MgTiZrO5 in Cc, at 300 K | ML-DFT-r2SCAN | heat capacity weighted anharmonic linewidth percent of frequency: 3.52
BaScNi2Sn2 in R-3m | ML-DFT-r2SCAN | elastic constant (C12): 57 GPa
Nb5Fe3 in R-3m | ML-DFT-r2SCAN | elastic constant (C13): 107 GPa
Y4Al9Ni4Pd3Au12 in F222 | ML-DFT-r2SCAN | interband ε2 (0.5 eV): 98
Rb4Zn3Te7 in Cm | an ML model of an independent-particle absorption spectrum (r²SCAN+rVV10, shifted to HSE06's gap) | refractive index at 589 nm: 2.87
thallium(I) metaphosphate in C2 | ML-r²SCAN+rVV10 shifted to the HSE06 gap | Abbe number: 34.4
CaNi4P3 in P4/mmm | ML-DFT-r2SCAN | colour CIELAB (L*): 70.7
TaCo6Si6 in P6/mmm | ML-DFT-r2SCAN | mean sound speed: 4.82 km/s
In4CuNiSn2Se12 in P-4n2 | ML-r²SCAN+rVV10 | largest atomic moment: 1.33 μB
RaGeF6 in R-3, (11-20) surface plane, from the bulk band edges | ML-DFT-HSE06 | electron affinity: 2.22 eV
RbZnAuS2 in Pcca | ML-r²SCAN+rVV10 and r²SCAN | strongest infrared line's intensity: 227 km/mol
Gd3InO6 in R-3 | ML-DFT-r2SCAN | electron polaron mass: 0.64 m_e